Throughout this document, values are a machine-learned model's estimates of what the named functional would produce, not calculations or measurements. Some random noise has been added.

In this work, the interstitial binding energy (relative to the existing neutral cluster and a distant neutral interstitial, positive if bound) for germanium containing one Ru atom in an interstitial position attached to a vacancy with four Zn on neighbouring lattice sites at the ML-predicted HSE06 level is 2.4 eV.
The relaxed interfacial work of separation that ML-predicted r2SCAN assigns to the In(101)/Ti5Si3(10-10) (Mn5Si3 structure) interface after the addition of 13.2 atoms of F per square nanometre (remark: not checked against measurements) is 0.5 J/m2.
For the interstitial trapping energy (energy before capture minus energy after, neutral charge states throughout) for the Be2V complex in germanium after capturing an extra S atom between lattice sites, the ML-predicted HSE06 value is 4.86 eV.
The pair stabilization energy (energy saved by combining two neutral defects into a neutral complex) obtained with ML-predicted HSE06 for the first-neighbour pair formed by interstitial Li and an interstitial F atom in Ge (Fd-3m) is 1.3 eV.
According to ML-predicted r2SCAN, the segregation energy per dopant atom for one Sc atom in an interstitial position at an interface site in the La (fcc)/Si(001) stack (remark: an idealized interface) equals about -1.13 eV.
The value we adopt for the ML-predicted HSE06 attachment energy (one extra neutral interstitial joining a neutral cluster, positive if bound) of Ge (Fd-3m) containing one Pt atom in an interstitial position attached to a dopant-vacancy complex of composition P4V is about 3.90 eV.
The ML-predicted HSE06 prediction for the pair binding energy of interstitial S taken up by the V_Zr defect in Hf0.5Zr0.5O2 in hafnia's polar orthorhombic form, with Hf and Zr in alternate (001) planes (remark: all defects neutral) is 9.3 eV.
Note on one Mn atom in an interstitial position and the C_Se substitutional defect side by side in ZnSe: neutral-pair binding energy with ML-predicted HSE06 is about 3.9 eV.
For Y2O3 (Ia-3) with Sn at a site normally held by Y sitting right next to the Li interstitial, the ML-predicted HSE06 binding energy (energy released when two neutral defects form a neutral pair) is 0.5 eV.
Note on the nearest-neighbour pair of Be occupying one Si site and one Co atom in place of a host Si atom in Si (Fd-3m): association energy (energy released on pairing, with all species neutral) with ML-predicted HSE06 is about 0.3 eV.
The value we adopt for the ML-predicted HSE06 pair binding energy (neutral charge states, negative if unbound) of the 1NN complex of Se on the O sublattice with substitutional Te on the O site in monoclinic HfO2 is about 1.2 eV.
For In(101) on Sr-ended cubic perovskite-type SrVO3(001) with S impurities at 1.2e15 cm⁻² between them (remark: not checked against measurements), the separation energy per unit area (after relaxation, impurity kept on the side that minimizes the energy) expected from ML-predicted r2SCAN is 0.99 J/m2.
At the ML-predicted HSE06 level, the neutral-pair binding energy (positive when the pair is more stable than its separate neutral parts) for an extra Ni atom between lattice sites immediately neighbouring a single F interstitial in bixbyite In2O3 is 3.0 eV.
With the ML-predicted r2SCAN functional, the segregation energy per atom (most stable interface position minus a position inside the semiconductor) for the AuAl2/Si(001) heterointerface hosting an interstitial Cu atom (remark: an idealized interface) works out to -1.24 eV.
If you need the neutral-pair binding energy for rutile TiO2 containing Se substituting for O and Si at a site normally held by O as nearest neighbours, ML-predicted HSE06 gives about -0.06 eV.
